According to ML-RPBE, the (001) surface of Ni12Zn9Sc2Ge [Pmmm] has a RPBE adsorption energy of C of 2.44 eV.

According to ML-r²SCAN on a learned potential's paths, Sr_i diffusion in C3 Ir1 N3 Sr3 [P63/m, #176] (ion charge: 2, path: the easiest) has a migration energy barrier of 0.86 eV.

According to ML-r2SCAN, As3 Ca3 O1 Ta1 [Pnma, #62] has a total (electronic + ionic) dielectric constant of 12.7.

According to ML-r²SCAN+rVV10, the chromium(110)/monolayer bismuth telluride contact has an unrelaxed work of separation W_sep of 3.39 J/m².

At the ML-r2SCAN level, a (10-10) slab of Al3 Hf2 Si1 [P63/mmc, #194] shows a γ_surf of 1.58 J/m².

At the ML-r2SCAN level, Ag10 Ir1 Mg2 Ni1 Zr2 [Pmn21, #31] shows a bulk modulus of 111 GPa.

At the ML-r2SCAN level, amorphous 54.3WO3-15.6In2O3-18.5HfO2-11.6SiO2 (mol%) (remark: a learned potential made the glass) shows a static k value of 11.0.

According to ML-r²SCAN+U, TlNpTa2O8 [I-4] has a shear elastic modulus of 27.8 GPa.

According to ML-HSEsol, Ba2 Cl1 P1 [R-3m, #166] has a total (electronic + ionic) dielectric constant of 14.7.

At the ML-RPBE level, a (001) slab of Au1 Nb1 V2 [P4/nmm, #129] shows a RPBE adsorption energy of H of 0.17 eV.

According to ML-r2SCAN, Ba4AgGa3 [Pmm2] has a shear elastic modulus of 9.1 GPa.

According to ML-r2SCAN, Ge3Ir2S3 [R-3] has a total (electronic + ionic) dielectric constant of 16.7.

According to an ML model of a learned potential, amorphous As17Te32Se51 has a volumetric mass density of 4.79 g cm⁻³.

According to ML-r²SCAN with HSE06 band edges, Ga on the Cs site in Cs1 Ga1 Si7 Te12 [P1, #1] (in the growth that favours it most) (remark: further charges may be stable) has a formation energy ΔEf with the Fermi level at the center of the bandgap of 1.47 eV.

According to ML-r2SCAN, BaCa2YPd [P4/mmm] has a bulk modulus of 27.9 GPa.

According to ML-r²SCAN+rVV10 with HSE06 band edges, the hexagonal Sc5Ge3(0001)/hexagonal molybdenum diselenide (0001) interface (remark: this method failed a lab check) has an electron injection barrier of 0.50 eV.

According to ML-r2SCAN, HfW2In [Pmma] has a shear elastic modulus of 73 GPa.

At the ML-r2SCAN level, the LaPb3/gallium arsenide (100) interface shows a γ_int of -0.05 J/m².

At the ML-r2SCAN level, C8 Na1 Sb2 Ta5 Ti4 [R-3m, #166] shows a bulk modulus of 162 GPa.

According to ML-r²SCAN+rVV10, the (001) surface of Cs2C2O4 [P21/c] has a γ_surf of 0.29 J/m².

According to ML-HSE06, a S-for-F substitution in calcium difluoride (CaF2) [Pnma, #62] (remark: further charges may be stable) has a (0/-1) thermodynamic transition level above the valence band edge of 4.77 eV.

At the ML-r2SCAN level, Mn2 Zn1 Zr1 [Amm2, #38] shows a shear elastic modulus of 53 GPa.

According to ML-r²SCAN with hybrid band edges, the monolayer molybdenum disulfide–amorphous In0.8Ti0.2O1.6 interface (remark: a learned potential made the glass; this method failed a lab check) has a conduction-edge offset (insulator relative to the semiconductor) of -0.26 eV.

At the ML-r²SCAN+U+rVV10 and HSE06 level, BiC2O4·2H2O [C2/c] shows a total (electronic + ionic) dielectric constant of 10.6.